Neural-network predictions for known or invented materials (not simulated directly):

1. GeAs4Se7 in P-3m1: ML-DFT-HSE06 ε_∞ 26.4
2. C6H12N4OS in P-1: ML-DFT-r2SCAN electronic contribution to the dielectric constant from r2SCAN 2.85
3. BaGeMoO6 in P312: ML-r2SCAN and HSE06 ε_∞ 3.91
4. barium hexafluoroarsenate (Ba(AsF6)2) in P1: ML-DFT-r2SCAN ε_∞ 1.99
5. BaCa2N2 in P-3m1: ML-DFT-HSE06 ε_∞ 5.71
6. Mg9PdGa10P20 in I-4: ML-DFT-r2SCAN electronic contribution to the dielectric constant from r2SCAN 10.1
7. K2HfSe3 in P-1: ML-r2SCAN and r2SCAN+rVV10 ε_∞ 4.89
8. TiSnMoO6 in P3: ML-DFT-HSE06 ε_∞ 5.63
9. Li2La3Nb4HO12 in Pc: ML-r2SCAN+U and HSE06 ε_∞ 6.35
10. P4O3S6 in P21/m: ML-DFT-HSE06 ε_∞ 3.59
11. KGd(CO3)2 in C2/c: ML-r2SCAN and HSE06 ε_∞ 2.60
12. Mg3Ta4Al10GeO29 in P-6m2: ML-DFT-HSE06 ε_∞ 3.63
13. BaMg2S3 in Cmcm: ML-DFT-r2SCAN ε_∞ 4.56
14. CsSm2CuSe4 in Cmcm: ML-r2SCAN and r2SCAN+rVV10 ε_∞ 6.66
15. FrPN2 in Pm: ML-DFT-r2SCAN ε_∞ 3.93
16. MnNpO4(OH)2 in P-1: ML-DFT-r2SCAN ε_∞ 5.63
17. LiRhCl6 in R-3: ML-DFT-HSE06 ε_∞ 6.32
18. Mn3P2S6 in Cmc21: ML-PBEsol+U, on the structure from r2SCAN+rVV10 ε_∞ 7.56
19. Cs6As4P6Pd3S28 in Pnma: ML-DFT-HSE06 ε_∞ 4.45
20. Ra6CeO8 in Fm-3m: ML-DFT-r2SCAN electronic contribution to the dielectric constant from r2SCAN 3.85
21. SrSiN2 in P21/c: ML-DFT-HSE06 ε_∞ 4.21
22. Ra2MnUO6 in Fm-3m: ML-DFT-HSE06 ε_∞ 4.41
23. BaFe2(P2O7)2 in C2/c: ML-r2SCAN+U and HSE06 ε_∞ 3.00
24. AmTi4InWO13 in R3: ML-HSE06, on the structure from r2SCAN+U ε_∞ (HSE06) 5.58
25. Li4PuScCu4S8 in Fmm2: ML-DFT-r2SCAN ε_∞ 7.90
26. calcium metaphosphate (CaP2O6) in R3m: ML-DFT-HSE06 ε_∞ 2.24
27. Ag5C5Se3S2N5 in C2/c: ML-DFT-HSE06 ε_∞ 4.26
28. K2ZnV2O7 in P42/mnm: ML-DFT-r2SCAN electronic contribution to the dielectric constant from r2SCAN 2.98
29. Cs2(H3PO4)(TeO4) in Pc: ML-DFT-HSE06 ε_∞ 2.52
30. LaCrF6 in R-3m: ML-DFT-r2SCAN ε_∞ 2.72
31. ZnBe4Te5 in P21: ML-DFT-HSE06 ε_∞ 6.86
32. SrFeF5 in Cm: ML-DFT-HSE06 ε_∞ 2.25